CaSn4Se5 [I4/m] by ML-r²SCAN -> predicted direct band gap deformation potential ∂E_g,dir/∂ln V 3.31 eV